Machine-learning estimates for materials that may not exist:

- amorphous Te0.49As0.39Si0.12: an ML model of a learned potential density 4.89 g/cm^3
- YAg [Cmcm]: ML-r2SCAN meta-GGA ΔHf -0.29 eV per atom